Machine-learning estimates, not calculations

Crystal & Space group & Case & Method & Migration barrier [eV] \\
\hline
AlN & P63mc & As migration by the interstitial mechanism, wurtzite, charge +3 & ML-r2SCAN & 1.61 \\
Si3N4 & P63/m & Nb atom at an interstitial site, q = 0, β-phase & ML-predicted r2SCAN & 0.98 \\